Estimates, from a fitted model

# ML-estimated volume per atom [Å³/atom]; ML-estimated bulk modulus [GPa]; ML-estimated enthalpy of formation [eV/atom]
In₀.₁Ga₀.₉As: 23.1 72 -0.39
Na₀.₉K₀.₁AlI₄: 41.8 9.8 -1.06
TlSmP₂S₇: 24.0 27.4 -0.87
Pd₀.₈₅Y₀.₁₅: 16.74 155 -0.47
P₁₀H₅O₂F₄: 15.46 12.3 -0.80
Li₄CdI₆: 30.9 15.9 -1.24
K₄Si₁₉Sn₄: 22.2 67 -0.08
Sr₂MgTi₂O₇: 12.00 153 -3.37
I4/mmm BaMg2Cu2Te2O2: 18.98 59 -1.61
Bi₂C₃H₉N₃O₇: 10.44 26.7 -0.75
LaRe₄Si₂: 16.99 193 -0.41
CuNi₂(SO₄)₃: 11.06 69 -1.46
K₃Zr₄AgS₄N₄: 19.18 81 -1.53
BaZn₃O₄: 13.97 110 -2.09
Re0.6Ru0.4B2: 8.94 334 -0.40
CaNd2B4O10: 11.04 133 -3.24
Tb₂Al₆Si₃.₉₆P₀.₀₄Au: 19.69 90 -0.48
Ba3LuV2O9: 15.53 89 -3.20
Sr2Fe0.3Ni0.7SO6: 12.62 99 -2.43
K2MnH2SF5: 15.08 33.5 -2.31
BaSm₂Ge₃O₁₀: 14.55 101 -2.80
ZnC2(SN)2: 18.58 14.4 0.04
H₃P₃ITe₂: 23.1 14.7 0.01
NaHf₂MnF₁₁: 14.32 62 -3.69
Ca₃P₆H₂₀C₆O₂₂: 10.16 30.2 -1.56
K₂SrH₂S₂O₉: 13.26 37.4 -2.04
NaLaS₂O₆: 13.79 55 -2.29
NaNdS₂O₉: 12.91 58 -2.27
FeS₂O₆F₂: 13.19 29.5 -1.70
SiTi₂: 15.60 141 -0.72
KBN₄O₈: 13.01 18.6 -0.73
Nd4Ga6O15: 12.39 167 -2.90